Estimated by a model fitted to DFT

| crystal | method | remark | ideal work of separation [J/m²] |
|---|---|---|---|
| Fm-3m Pt(100) on R-3m NaHoS2(10-14) | surrogate r2SCAN+rVV10 | this method failed a lab check: work of separation | 1.83 |
| film of ZrSi2(021) on SrNbO3(100) | surrogate r2SCAN+rVV10 | - | 2.12 |